Machine-learning estimates, not calculations

zinc-blende GaP (space group F-43m), Cl on P's site next to interstitial N | ML-predicted hybrid DFT (HSE06) | binding energy (positive if they attract) (Fermi level at the valence band's top) 0.2 eV
corundum (Al₂O₃), (Li_Al + Fe_Al) complex | ML-hybrid DFT (HSE06) | binding energy (positive if they attract) (between neutral defects) 1.25 eV
wurtzite AlN (space group P63mc), P on Al's site next to a vacancy of N | surrogate hybrid DFT (HSE06) | binding energy (positive if they attract) (P_Al(-2) + v_N(-1) → P_Al–v_N(-3)) 2.79 eV
2H-MoS₂, (Feᵢ + N_S) complex | ML-hybrid DFT (HSE06) | binding energy (positive if they attract) (Fermi level at mid-gap) 1.22 eV
alpha-quartz SiO₂, (Zn_Si + Ge_Si) complex | estimated hybrid DFT (HSE06) | binding energy (positive if they attract) (Ge_Si(0) + Zn_Si(+1) → Ge_Si–Zn_Si(+1)) 0.22 eV
zinc-blende Si₀.₅Ge₀.₅, (Naᵢ + Fᵢ) complex, ordered alloy | ML-hybrid DFT (HSE06) | binding energy (positive if they attract) (F_i(+1) + Na_i(+1) → F_i–Na_i(+2)) -0.04 eV
bixbyite In₂O₃, (Zn_In + Ca_In) complex | estimated hybrid DFT (HSE06) | binding energy (positive if they attract) (Fermi level at mid-gap) -0.09 eV
monoclinic Ga₂O₃, (Mnᵢ + Te_O) complex | estimated hybrid DFT (HSE06) | binding energy (positive if they attract) (between neutral defects) 0.2 eV
baddeleyite-type HfO₂, defect pair of a vanadium interstitial defect and a H interstitial defect | estimated hybrid DFT (HSE06) | binding energy (positive if they attract) (H_i(+1) + vanadium_i(+1) → H_i–vanadium_i(+2)) 0.06 eV
hexagonal La₂O₃ (space group P3̄m1, trigonal), (Ga_La + Al_La) complex | estimated hybrid DFT (HSE06) | binding energy (positive if they attract) (between neutral defects) 0.26 eV
GaN, (Coᵢ + Sn_Ga) complex | estimated hybrid DFT (HSE06) | binding energy (positive if they attract) (Fermi level at the valence band's top) -1.31 eV
3C-SiC, (Feᵢ + Fe_C) complex | ML-predicted hybrid DFT (HSE06) | binding energy (positive if they attract) (Fe_C(0) + Fe_i(+1) → Fe_C–Fe_i(+1)) 0.89 eV
m-ZrO₂, (Se_O + Mo_Zr) complex | ML-hybrid DFT (HSE06) | binding energy (positive if they attract) (Mo_Zr(+1) + Se_O(0) → Mo_Zr–Se_O(+1)) 0.4 eV
C (space group Fd-3m), Si on C's site next to interstitial Cr | ML-predicted hybrid DFT (HSE06) | binding energy (positive if they attract) (Fermi level at the conduction band's bottom) 0.93 eV
CuAu-I ordered In₀.₅Ga₀.₅As, (Hᵢ + Feᵢ) complex, ordered alloy | ML-estimated hybrid DFT (HSE06) | binding energy (positive if they attract) (Fe_i(+1) + H_i(+1) → Fe_i–H_i(+2)) -0.15 eV
anatase TiO₂ (space group I4₁/amd, tetragonal), (Naᵢ + Mo_Ti) complex | ML-hybrid DFT (HSE06) | binding energy (positive if they attract) (between neutral defects) 0.02 eV
HfZrO4 (space group Pc), In on Hf's site next to W on Zr's site, an ordered alloy | ML-hybrid DFT (HSE06) | binding energy (positive if they attract) (In_Hf(-1) + W_Zr(-4) → In_Hf–W_Zr(-5)) -0.29 eV
Ge, (Clᵢ + Pd_Ge) complex | ML-estimated hybrid DFT (HSE06) | binding energy (positive if they attract) (between neutral defects) 1.28 eV
cubic Sc₂O₃, (Mo_Sc + Ga_O) complex | ML-hybrid DFT (HSE06) | binding energy (positive if they attract) (Ga_O(-1) + Mo_Sc(+1) → Ga_O–Mo_Sc(0)) 1.88 eV
C-type Y₂O₃, (I_O + Al_Y) complex | surrogate hybrid DFT (HSE06) | binding energy (positive if they attract) (Fermi level at the conduction band's bottom) 1.08 eV
2H-WS2 (space group P63/mmc), Nb on W's site next to Nb on W's site | estimated hybrid DFT (HSE06) | binding energy (positive if they attract) (between neutral defects) -0.63 eV
ZnO, (Znᵢ + Hf_Zn) complex | ML-predicted hybrid DFT (HSE06) | binding energy (positive if they attract) (Hf_Zn(+2) + Zn_i(+2) + 2 e⁻ → Hf_Zn–Zn_i(+2)) -0.7 eV
α-BeO, (Liᵢ + Ga_Be) complex | ML-estimated hybrid DFT (HSE06) | binding energy (positive if they attract) (between neutral defects) 3.51 eV
cuprite (Cu₂O), (Crᵢ + Sc_Cu) complex | ML-hybrid DFT (HSE06) | binding energy (positive if they attract) (Fermi level at the valence band's top) -1.6 eV
β-Si₃N₄ (space group P6₃/m, hexagonal), (Oᵢ + Mnᵢ) complex | estimated hybrid DFT (HSE06) | binding energy (positive if they attract) (Mn_i(+1) + O_i(0) → Mn_i–O_i(+1)) 2.14 eV
romarchite (SnO), (Mnᵢ + S_O) complex | surrogate hybrid DFT (HSE06) | binding energy (positive if they attract) (between neutral defects) 0.13 eV
InGaZnO₄ (space group P2/m, monoclinic), (Mg_Zn + Li_Ga) complex, ordered alloy | estimated hybrid DFT (HSE06) | binding energy (positive if they attract) (Li_Ga(-1) + Mg_Zn(0) → Li_Ga–Mg_Zn(-1)) 0.05 eV
Si, (Mnᵢ + V_Si) complex | estimated hybrid DFT (HSE06) | binding energy (positive if they attract) (between neutral defects) 3.11 eV
h-BN (space group P6₃/mmc, hexagonal), (In_B + Al_B) complex | ML-hybrid DFT (HSE06) | binding energy (positive if they attract) (Al_B(0) + In_B(-1) → Al_B–In_B(-1)) 0.52 eV
GaAs, (P_Ga + Mg_Ga) complex | surrogate hybrid DFT (HSE06) | binding energy (positive if they attract) (Fermi level at mid-gap) 0.66 eV
MgO, defect pair of a vanadium interstitial defect and a Cu interstitial defect | ML-predicted hybrid DFT (HSE06) | binding energy (positive if they attract) (Cu_i(+1) + vanadium_i(0) → Cu_i–vanadium_i(+1)) 0.78 eV
AlAs, (Cᵢ + Re_Al) complex | estimated hybrid DFT (HSE06) | binding energy (positive if they attract) (between neutral defects) 1.41 eV